Values estimated by a neural network (not first-principles results):

ML-r2SCAN run on B4As4H7O7 (P-1, No. 2), neutral vacant boron site, boron chemical potential at its upper limit finished: E_form = 3.33 eV
ML-r2SCAN run on Rh2B (I4/mcm, No. 140), neutral vacant boron site, boron chemical potential at its upper limit finished: E_form = 1.14 eV
ML-r2SCAN run on MgBeC2 (R-3m, No. 166), neutral vacant carbon site, carbon chemical potential at its upper limit finished: E_form = 0.97 eV
ML-r2SCAN run on Y2ScBe12As3C6 (P-31c), neutral As vacancy, As-rich finished: E_form = 3.56 eV
ML-r2SCAN run on Al2RuSi (Fm-3m), neutral Si vacancy, Si-rich finished: E_form = -0.73 eV
ML-r2SCAN run on Sr2LaGaO5 (Fmmm, No. 69), neutral vacant oxygen site, oxygen chemical potential at its upper limit finished: E_form = 4.88 eV
ML-r2SCAN run on YRu4Sb12 (Im-3), neutral Y vacancy, Y-rich finished: E_form = 3.50 eV
ML-r2SCAN run on Sc7Zr22NbW3P33 (Cm, No. 8), neutral vacant phosphorus site, phosphorus chemical potential at its upper limit finished: E_form = 2.09 eV
ML-PBEsol run on RbCa3Ir2Ta2O12 (P42/n, No. 86), neutral vacant oxygen site, oxygen chemical potential at its upper limit finished: E_form = 4.06 eV
ML-r2SCAN+U run on W3O8 (Pbam, No. 55), neutral vacant tungsten site, tungsten chemical potential at its upper limit finished: E_form = 4.34 eV
ML-r2SCAN run on Tl2CO3 (C2/m), neutral O vacancy, O-rich finished: E_form = 3.89 eV
ML-r2SCAN run on Si5Al2B4 (Immm), neutral Al vacancy, Al-rich finished: E_form = 0.88 eV
ML-r2SCAN+rVV10 run on S4CuAgSb2 (P4/mmm, No. 123), neutral vacant silver site, silver chemical potential at its upper limit finished: E_form = 0.12 eV
ML-r2SCAN run on BaK2GeSe4 (I-42m, No. 121), neutral vacant germanium site, germanium chemical potential at its upper limit finished: E_form = 3.73 eV
ML-r2SCAN+rVV10 run on RbAsF4 (P21), neutral As vacancy, As-rich finished: E_form = 5.05 eV
ML-r2SCAN run on Se5NbO12 (C2/m), neutral O vacancy, O-rich finished: E_form = 1.64 eV